O diffusion via vacancies in Y$_{6}$BiP$_{2}$O$_{6}$ (P4/mmm) (path: the easiest) was studied in ML-r2SCAN on a learned potential's paths, where its migration barrier equals 1.2 eV.
Ba interstitial migration in BaHf$_{4}$O$_{9}$ (P321) (ion charge: 2, path: the easiest) was studied in ML-r2SCAN on a learned potential's paths, where its migration barrier equals 1.6 eV.
Within ML-r2SCAN on a learned potential's paths, O diffusion via vacancies in SrZn$_{2}$Mo$_{2}$O$_{10}$ (P2/c) (ion charge: -2, path: the easiest) is found to have a migration barrier of 0.7 eV.
Within ML-r2SCAN on a learned potential's paths, Ga diffusion via vacancies in Y$_{2}$Ga$_{2}$Al (C2/m) (path: the easiest) is found to have a migration barrier of 1.0 eV.
Ni migration by the interstitial mechanism in NiSn (P63/mmc) (path: the easiest) was studied in ML-r2SCAN on a learned potential's paths, where its migration barrier equals 1.1 eV.
Ba migration by the interstitial mechanism in Ba2CuO3 (Immm) (charge: 2, path: the easiest) was studied in ML-r2SCAN on a learned potential's paths, where its migration barrier equals 1.2 eV.
Within ML-r2SCAN on a learned potential's paths, C diffusion via vacancies in Se$_{2}$Y$_{2}$C$_{3}$ (C2/m) (path: the easiest) is found to have a migration barrier of 1.7 eV.
Se interstitial migration in ordered SnTe$_{0.5}$Se$_{0.5}$ (P2$_{1}$/m) (path: the easiest) was studied in ML-r2SCAN+rVV10 on a learned potential's paths, where its migration barrier equals 0.4 eV.
Within ML-r2SCAN on a learned potential's paths, Al migration by the vacancy mechanism in AlN (P63mc) (charge: 3, path: the easiest) is found to have a migration barrier of 2.2 eV.
Within ML-r2SCAN on a learned potential's paths, Ba diffusion via vacancies in BaGe$_{2}$ (P$\bar{3}$m1) (path: the easiest) is found to have a migration barrier of 1.2 eV.
Ge migration by the interstitial mechanism in Be2Ge (Fm-3m) (path: the easiest) was studied in ML-r2SCAN on a learned potential's paths, where its migration barrier equals 0.7 eV.
Ge diffusion via vacancies in ordered GeTe$_{0.25}$S$_{0.75}$ (P$\bar{1}$) (ion charge: 2, path: the easiest) was studied in ML-r2SCAN+rVV10 on a learned potential's paths, where its migration barrier equals 0.8 eV.
Within ML-r2SCAN on a learned potential's paths, Ag migration by the vacancy mechanism in Ag2ZnSnS4 (I-42m) (charge: 1, path: the easiest) is found to have a migration barrier of 0.6 eV.
Si migration by the vacancy mechanism in Mo2SiO5 (P-1) (charge: 3, path: the easiest) was studied in ML-r2SCAN+rVV10 on a learned potential's paths, where its migration barrier equals 2.3 eV.
Within ML-r2SCAN on a learned potential's paths, Li interstitial migration in Li$_{8}$PNb$_{7}$O$_{24}$ (R3) (ion charge: 1, path: the easiest) is found to have a migration barrier of 0.8 eV.
Within ML-r2SCAN on a learned potential's paths, Sm diffusion via vacancies in Sm$_{2}$Pt$_{2}$O$_{7}$ (Fd$\bar{3}$m) (ion charge: 3, path: the easiest) is found to have a migration barrier of 2.9 eV.